Estimates, from a fitted model

For each compound: ML-estimated highest optical mode frequency [cm⁻¹]; ML-estimated Debye temperature [kelvins]; ML-estimated melting point [kelvins]; ML-estimated mean atomic volume [Å³]
TiCO4: 1600, 472, 1045, 11.27
Ir0.2Rh0.8Si3P3: 520, 549, 1563, 16.38
KAlS2: 500, 262, 1266, 25.1
ZrTeS: 320, 218, 1631, 26.0
CaIr0.46Pt0.54O3: 680, 383, 1718, 11.34
Ga1.95Al0.05O3 [C2/m]: 780, 564, 1998, 10.42
RbBi2Cl7: 270, 145, 648, 28.8
Mg0.994Cr0.79Al0.003O5.211: 1100, 385, 798, 14.18
Zr5SiSb3: 340, 327, 2199, 20.9
Rb2NaB2H9: 2300, 283, 776, 13.38
CaGeN2: 810, 515, 1812, 13.22
CoKS2: 410, 286, 1163, 22.2
TaGeAs: 280, 390, 1842, 16.73
Ag2GePt: 190, 196, 1036, 16.06
Ba2YVHg2O8: 820, 271, 1489, 16.21
ZnCo2Se4: 280, 296, 1284, 18.43
AlB9H14N5: 3100, 387, 464, 10.15
Cu2AlBr: 320, 213, 833, 18.05
Zn2InPN4: 950, 539, 1734, 11.56
GeSbF7: 710, 207, 464, 15.50
Sr2Fe0.47Ni0.5Se0.094Te0.846O6: 770, 412, 1715, 12.47
Mn3P2Rb6S12Sr: 540, 207, 1087, 27.5
Cs7W8P2ClO32: 1200, 258, 1129, 16.67
Co0.22Cu0.78Fe2O4: 680, 492, 1527, 10.48
Fe3LaN4O12 [R32]: 1300, 352, 886, 12.19
TiW2S6: 430, 267, 1511, 18.27
KTeCN: 2100, 159, 548, 25.8
Ho2Fe2Bi2O9 [Pbam]: 730, 358, 1561, 13.76
CeInO3 [P63cm]: 600, 384, 2221, 14.74
Sn0.03Te1.97AuBr: 180, 142, 719, 28.4
HO3: 2900, 270, 234, 10.99
Nb0.762Ni1.99Co0.01: 270, 422, 1639, 12.44